Learned estimates of DFT results for real and hypothetical materials

With ML-DFT-r2SCAN, we obtain for orthorhombic Ba3Al10Ni2P4Ru10 (Cmmm, orthorhombic) a λ × ρ_0 of 21.8 ×10⁻¹⁶ Ω m².

With ML-DFT-r2SCAN, we obtain for tetragonal ZrNiPt (I4mm, tetragonal) a λ × ρ_0 of 12.5 ×10⁻¹⁶ Ω m².

With ML-DFT-r2SCAN, we obtain for hexagonal NiTa2 (P63/mmc, hexagonal) a λ × ρ_0 of 12.7 ×10⁻¹⁶ Ω m².

Calculations on tetragonal TiMnBeSi2 (I-4m2, tetragonal) with ML-DFT-r2SCAN yield a λ × ρ_0 of 26.2 ×10⁻¹⁶ Ω m².

With ML-DFT-r2SCAN, we obtain for tetragonal CaPt2InGa (P4/nmm, tetragonal) a λ × ρ_0 of 14.9 ×10⁻¹⁶ Ω m².

Calculations on monoclinic LaErTi6Ge3Ir3 (Pm, monoclinic) with ML-DFT-r2SCAN yield a λ × ρ_0 of 30.6 ×10⁻¹⁶ Ω m².

Calculations on monoclinic Y2Ti2PdPt3 (Pm, monoclinic) with ML-DFT-r2SCAN yield a λ × ρ_0 of 21.1 ×10⁻¹⁶ Ω m².

Calculations on orthorhombic Ba3IrSb3 (Cmcm, orthorhombic) with ML-DFT-r2SCAN yield a λ × ρ_0 of 46.8 ×10⁻¹⁶ Ω m².

With ML-DFT-r2SCAN, we obtain for rhombohedral Sc8PSe3S4 (R-3m, rhombohedral) a λ × ρ_0 of 18.4 ×10⁻¹⁶ Ω m².

Calculations on orthorhombic CaLa3Hf3Cu9Sn8 (C222, orthorhombic) with ML-DFT-r2SCAN yield a λ × ρ_0 of 56.5 ×10⁻¹⁶ Ω m².

Calculations on orthorhombic CrCuFe2 (Immm, orthorhombic) with ML-DFT-r2SCAN yield a λ × ρ_0 of 11.6 ×10⁻¹⁶ Ω m².

Calculations on TaPd6Ag (P4/mmm) with ML-DFT-r2SCAN yield a λ × ρ_0 of 13.6 ×10⁻¹⁶ Ω m².

With ML-DFT-r2SCAN, we obtain for tetragonal Rb3Ni8Te9Ru4 (P4/mmm, tetragonal) a λ × ρ_0 of 45.2 ×10⁻¹⁶ Ω m².

With ML-DFT-r2SCAN, we obtain for monoclinic FeIr2Pt (P2/m, monoclinic) a λ × ρ_0 of 7.8 ×10⁻¹⁶ Ω m².

With ML-DFT-r2SCAN, we obtain for tetragonal LaInGeN (P4/nmm, tetragonal) a λ × ρ_0 of 22.0 ×10⁻¹⁶ Ω m².

Calculations on orthorhombic Sr6Cu2Zr (Fmmm, orthorhombic) with ML-r²SCAN+rVV10 yield a λ × ρ_0 of 34.6 ×10⁻¹⁶ Ω m².

Calculations on ScNi2B2 (Cmc21) with ML-DFT-r2SCAN yield a λ × ρ_0 of 14.0 ×10⁻¹⁶ Ω m².

Calculations on orthorhombic Ba2NiRhIn4 (Amm2, orthorhombic) with ML-DFT-r2SCAN yield a λ × ρ_0 of 21.0 ×10⁻¹⁶ Ω m².

With ML-DFT-r2SCAN, we obtain for monoclinic AgRhZn (Cm, monoclinic) a λ × ρ_0 of 12.8 ×10⁻¹⁶ Ω m².

Calculations on MnCo3ReB (P-6m2) with ML-DFT-r2SCAN yield a λ × ρ_0 of 16.2 ×10⁻¹⁶ Ω m².

With ML-DFT-r2SCAN, we obtain for monoclinic V3Ni2 (C2/m, monoclinic) a λ × ρ_0 of 12.8 ×10⁻¹⁶ Ω m².

Calculations on tetragonal ZrMo2Ru (P4/mmm, tetragonal) with ML-DFT-r2SCAN yield a λ × ρ_0 of 10.1 ×10⁻¹⁶ Ω m².

With ML-DFT-r2SCAN, we obtain for tetragonal La5Si2W8 (P4/mbm, tetragonal) a λ × ρ_0 of 28.8 ×10⁻¹⁶ Ω m².

Calculations on LaAu3Sn2 (Immm) with ML-DFT-r2SCAN yield a λ × ρ_0 of 25.2 ×10⁻¹⁶ Ω m².